Neither calculated nor measured, every value below is a machine-learned model's estimate of what the named method would find. Some random noise has been added.

With exchange and correlation described by ML-HSE06, the binding energy (neutral defects, energy released on pairing) for the Mn_i–Ta_Ge center in α-Ge is 2.41 eV.
In the ML-HSE06 description of a Cr–Ti defect pair (Cr_{Ga}–Ti_{i}) in zinc-blende GaAs, the complex binding energy (energy released on pairing) for neutral pair from neutral constituents is 2.0 eV.
In the ML-r2SCAN description of the Ta(110)/TiO2-ended cubic perovskite-type SrTiO₃(001) interface with boron at a coverage of 0.45 ML (remark: not checked against measurements), the film-substrate work of separation (including relaxation, with the impurity remaining on the surface where it is more stable) is about 2.6 J m-2.
The ML-r2SCAN+rVV10 prediction for the relaxed work of separation (impurity left on the energetically preferred surface) of the Ti(0001)/Al-ended 211 MAX-type Ti₂AlC(0001) stack with 5.3 carbon atoms per square nanometre between the layers (remark: this method has passed no lab check, and failed one on pairs that react) is 3.14 J m-2.
Next is Ni(111) deposited over an amount of fluorine equivalent to 1/2 ML on scheelite-type SrMoO₄(001) (remark: not checked against measurements), where ML-r2SCAN puts the film-substrate work of separation (including relaxation, with the impurity remaining on the surface where it is more stable) at about 0.1 J m-2.
Property: interstitial detachment energy (cost of moving the added interstitial far from the cluster, all species neutral); system: sodium at an interstitial site held at a complex of one vacancy and one Te on adjoining lattice sites in α-germanium; ML-HSE06 value: 1.2 eV.
Within the ML-r2SCAN approximation, the bulk-to-interface transfer energy (dopant energy at the best interface site minus that in the semiconductor) for sulfur at an interstitial site at the Pd₃P (relaxed from COD 1539070)/SiGe(001) interface (remark: an idealized interface) takes the value about -2.9 eV.
ML-r2SCAN | a single oxygen interstitial located at the Si(111)/CrGe (FeSi type) boundary (remark: an idealized interface) | solute segregation energy (energy with the dopant at its preferred interface site less that with it in the semiconductor) | about -0.1 eV
We report the ML-HSE06 pairing energy (positive = bound) for neutral pair from neutral constituents for a gold interstitial next to an iron interstitial (Au_i–Fe_i) in cuprite red copper oxide as 2.6 eV.
Next is H on O's site next to interstitial Nb in Si2N2O (Cmc21), where ML-HSE06 puts the Eb (neutral pair from neutral constituents, positive means attraction) at 3.11 eV.
